Estimated by a model fitted to DFT

{"formula": "P63/mmc MnBi(10-10) on Fd-3m C(111)", "xc": "ML-estimated r2SCAN+rVV10", "remark": "this method failed a lab check: work of separation", "work of separation W_sep [J/m²]": 2.91}
{"formula": "lithium niobate-type LiTaO3(11−20) with a Zr(0001) overlayer", "xc": "ML-estimated r2SCAN+rVV10", "remark": "this method failed a lab check: a work of adhesion's change between two substrates", "work of separation W_sep [J/m²]": 2.52}
{"formula": "cubic RuSi(110) with an orthorhombic Nb3B4(001) overlayer", "xc": "ML-estimated r2SCAN+rVV10", "remark": "this method failed a lab check: work of separation", "work of separation W_sep [J/m²]": 4.52}
{"formula": "rhombohedral Al2O3(0001) with a hexagonal MnBi(10-10) overlayer", "xc": "ML-estimated r2SCAN+rVV10", "remark": "this method failed a lab check: work of separation", "work of separation W_sep [J/m²]": 0.49}
{"formula": "I4/mcm Ta2B(001) on Fm-3m BaTe(100)", "xc": "ML-estimated r2SCAN+rVV10", "remark": "this method failed a lab check: work of separation", "work of separation W_sep [J/m²]": 1.17}
{"formula": "hexagonal BN(0001) with an orthorhombic Co2Si(101) overlayer", "xc": "ML-estimated r2SCAN+rVV10", "remark": "this method failed a lab check: work of separation", "work of separation W_sep [J/m²]": 0.81}
{"formula": "α-Ta(110) with a hexagonal Pt2Ge(10-10) overlayer", "xc": "ML-estimated r2SCAN+rVV10", "work of separation W_sep [J/m²]": 4.91}
{"formula": "hexagonal Hf3Al3C5(0001) with a tetragonal InBi(102) overlayer", "xc": "ML-estimated r2SCAN+rVV10", "work of separation W_sep [J/m²]": 1.54}
{"formula": "rock-salt InTe(100) with a cubic CoSi(100) overlayer", "xc": "ML-estimated r2SCAN+rVV10", "work of separation W_sep [J/m²]": 1.49}
{"formula": "cubic Na2S(111) with a FeB-type ZrGe(001) overlayer", "xc": "ML-estimated r2SCAN+rVV10", "remark": "this method failed a lab check: work of separation", "work of separation W_sep [J/m²]": 0.7}
{"formula": "hexagonal Pd2Si(10-10) with an orthorhombic CaAg(010) overlayer", "xc": "ML-estimated r2SCAN+rVV10", "work of separation W_sep [J/m²]": 2.24}
{"formula": "CsCl-type NdHg(110) with a cubic ScAl3(100) overlayer", "xc": "ML-estimated r2SCAN+rVV10", "work of separation W_sep [J/m²]": 2.04}
{"formula": "Pm-3n Nb3Ge(100) on P-6m2 WC(11-20)", "xc": "ML-estimated r2SCAN+rVV10", "work of separation W_sep [J/m²]": 5.44}
{"formula": "cubic Cu3Au(110) with a tetragonal Nb5Te4(100) overlayer", "xc": "ML-estimated r2SCAN+rVV10", "work of separation W_sep [J/m²]": 0.97}
{"formula": "WC-type ZrTe(10-10) with a tetragonal TaO2(110) overlayer", "xc": "ML-estimated r2SCAN+rVV10", "work of separation W_sep [J/m²]": 0.48}
{"formula": "hexagonal perovskite Ba5Nb4O15(0001) with a cubic Xe(111) overlayer", "xc": "ML-estimated r2SCAN+rVV10", "work of separation W_sep [J/m²]": 0.2}